About these data: all values are estimated by a machine-learned model of the named method and are neither calculated nor measured. Some random noise has been added.

Checked the estimated HSE06 binding energy (cost of moving the two defects far apart, all species neutral) for one H atom in place of a host Ge atom and one Te atom in place of a host Ge atom side by side in Ge (Fd-3m) and got 2.1 eV.
If estimated HSE06 is used for a defect pair in germanium with an interstitial Fe atom next to the Zn_Ge substitutional defect, the resulting binding energy (separated minus paired, all defects neutral) is 1.4 eV.
We report the estimated HSE06 total binding energy (neutral cluster relative to all its separate neutral parts, positive if bound) for the vacancy-centred AsSeV cluster in silicon as about 4.5 eV.
The value we adopt for the estimated HSE06 neutral-interstitial binding energy of the F interstitial bound to the vacancy-centred Zn3V cluster in silicon is about 3.1 eV.
For SiGe, ordered as zinc blende (the real alloy is random) with vanadium substituting for Ge sitting right next to H at a site normally held by Ge (remark: all defects neutral), the pair binding energy at the estimated HSE06 level of theory is about 2.5 eV.
Turning to one La atom in place of a host Ge atom next to a single Al interstitial in SiGe (F-43m) (remark: all defects neutral), the estimated HSE06 defect-defect binding energy amounts to 2.69 eV.
